Surrogate-model predictions for real and hypothetical materials:

crystal	symmetry	case	theory	remark	result
glassy lanthanum niobium yttrium oxide (La0.47Nb0.37Y0.16O1.87)	-	-	ML-r2SCAN	a learned potential made the glass	static dielectric constant 22.6
junction between In0.5625Al0.4375As0.4375P0.5625 and In0.25Al0.75As, pseudomorphic on InP(001)	-	-	ML-HSE06 + SOC	this method failed a lab check	electron barrier from the first layer into the second 0.14 eV
(112) La4B2O surface	#139	-	ML-r2SCAN+rVV10	-	work function 2.52 eV
LaMgCo	#129	-	ML-r2SCAN	-	plasma frequency 2.58 eV
Hf2RuPdBi2	I-42d	interstitial C, in the growth that favours it most	ML-r2SCAN with HSE06 band edges	further charges may be stable	formation energy with Fermi level in mid gap 4.34 eV
amorphous Al79Ba11Hf10 oxide	-	-	ML-r2SCAN	a learned potential made the glass	static dielectric constant 10.0
(001) YMgZr3N5 surface	#12	-	ML-r2SCAN	-	work function 2.54 eV
amorphous As45Te15Se40	-	-	ML-r2SCAN+rVV10	a learned potential made the glass	Young's modulus 16.5 GPa
glassy Si:H (52 at.% H, 2.042 g/cm3)	-	-	ML-r2SCAN	a learned potential made the glass	static dielectric constant 10.7
Ta with Br in solid solution (600 K)	-	-	ML-r2SCAN	-	free energy of segregation to grain boundaries -1.57 eV
glassy tantalum silicon oxide (Ta0.51Si0.49O2.255)	-	-	ML-HSE06	a learned potential made the glass	estimated gap with tail states 5.05 eV
C16H18ClNO2	P21	(100) surface, from the bulk band edges	ML-HSE06	-	ionization energy 5.86 eV
Sr2Sn(100) [Pnma] deposited on CuI(100) [F-43m], coincidence cell 2	-	-	ML-r2SCAN+rVV10	this method failed a lab check	work of separation 1.31 J/m²
(30-34) Zr5B3Te surface	#193	-	ML-r2SCAN	-	work function 3.53 eV
(02-21) La2LiTaO6 surface	#148	-	ML-PBEsol	-	surface energy 1.03 J/m2
FeCuAsI	#12	-	ML-r2SCAN+rVV10	-	energy of formation -0.08 eV/atom
silver iron oxide	#166	Fe_Ag, optimal growth conditions for forming the defect	ML-r2SCAN with HSE06 band edges	further charges may be stable	formation energy with Fermi level in mid gap 2.16 eV
glassy In-Mg-Ga-W-O (cation ratio In:Mg:Ga:W = 76:12:6:6)	-	-	ML-r2SCAN+rVV10	a learned potential made the glass	formation energy -1.95 eV/atom
Sr2CaAsN	#74	-	ML-r2SCAN+rVV10	-	hole mass 0.45 m_e
amorphous Se81La19 oxide	-	-	ML-HSE06	a learned potential made the glass	estimated gap with tail states 4.44 eV
(001) YMoN3 surface	#15	from the bulk band edges	ML-r2SCAN	-	ionization energy 6.36 eV
LiTaO3(11−20)–Ag(111) interface	-	-	ML-r2SCAN+rVV10	this method failed a lab check	work of separation 0.69 J/m²
amorphous Pb60Ti21La12W7 oxide	-	-	ML-r2SCAN+rVV10	a learned potential made the glass	density 7.29 g/cm³
AuSbS	#29	-	ML-r2SCAN	-	static permittivity 19.4